monolayer HfS2 on NiSi2(110)
functional: ML-r²SCAN+rVV10
unrelaxed work of separation: 0.36 J/m²